Properties predicted by machine learning (not simulated directly).

film of Ir(111) on Si-terminated Mo5Si3(110); ML-r²SCAN+rVV10 (remark: this method failed a lab check); work of separation 4.34 J m⁻²
film of Ga(010) on BaO(110); ML-r²SCAN+rVV10 (remark: this method failed a lab check); work of separation 1.30 J m⁻²
film of Ir(111) on B-terminated TiB2(0001); ML-r²SCAN+rVV10 (remark: this method failed a lab check); work of separation 4.78 J m⁻²
Fe(110) on ZnTiO3(10−14) (ilmenite structure); ML-r²SCAN+rVV10 (remark: this method failed a lab check); work of separation 1.81 J m⁻²
film of Ni(111) on BaWO4(101); ML-r²SCAN+rVV10 (remark: this method failed a lab check); work of separation 0.63 J m⁻²
film of Pb(111) on CaF2(110); ML-r²SCAN+rVV10 (remark: this method failed a lab check); work of separation 0.33 J m⁻²
La(111) on OsB2(110) (ruthenium diboride structure); ML-r²SCAN+rVV10 (remark: this method failed a lab check); work of separation 3.59 J m⁻²
film of TiN(001) on BAs(110); ML-r²SCAN+rVV10 (remark: this method failed a lab check); work of separation 1.16 J m⁻²
film of In(101) on B-terminated ScB2(11−21); ML-r²SCAN+rVV10 (remark: this method failed a lab check); work of separation 1.95 J m⁻²
RuAl(110) on TaN-ended Ta2N(10−11) (ε-Fe2N structure); ML-r²SCAN+rVV10 (remark: this method failed a lab check); work of separation 3.33 J m⁻²
film of Ag(001) on NbN(110); ML-r²SCAN+rVV10 (remark: this method failed a lab check); work of separation 2.08 J m⁻²
film of CoAl(110) on Ti-terminated PbTiO3(100); ML-r²SCAN+rVV10 (remark: this method failed a lab check); work of separation 1.51 J m⁻²
film of Cu3Au(111) on CeO2(111); ML-r²SCAN+rVV10 (remark: this method failed a lab check); work of separation 1.13 J m⁻²
film of Cd(0001) on SrO(110); ML-r²SCAN+rVV10 (remark: this method failed a lab check); work of separation 1.15 J m⁻²
film of Ag(001) on LiNbO3(11−20); ML-r²SCAN+rVV10 (remark: this method failed a lab check); work of separation 0.65 J m⁻²
Bi(0001) on Mg-ended KMgF3(001) (cubic perovskite structure); ML-r²SCAN+rVV10 (remark: this method failed a lab check); work of separation 0.23 J m⁻²
film of Ag(111) on VSi2(11−21); ML-r²SCAN+rVV10 (remark: this method failed a lab check); work of separation 2.06 J m⁻²
film of Rh(111) on CoSi(110); ML-r²SCAN+rVV10 (remark: this method failed a lab check); work of separation 4.32 J m⁻²
film of Zr(0001) on NaF(110); ML-r²SCAN+rVV10 (remark: this method failed a lab check); work of separation 1.03 J m⁻²
TiN(001) on Si3N4(10−10) (α-silicon nitride structure); ML-r²SCAN+rVV10 (remark: this method failed a lab check); work of separation 2.00 J m⁻²
film of Ru(0001) on LiYF4(112); ML-r²SCAN+rVV10 (remark: this method failed a lab check); work of separation 0.62 J m⁻²
film of TiAl(101) on ZrC(001); ML-r²SCAN+rVV10 (remark: this method failed a lab check); work of separation 2.63 J m⁻²
Au(001) on YSi(010) (CrB structure); ML-r²SCAN+rVV10 (remark: this method failed a lab check); work of separation 2.72 J m⁻²
film of Al3Sc(111) on NaTaO3(010); ML-r²SCAN+rVV10 (remark: this method failed a lab check); work of separation 0.71 J m⁻²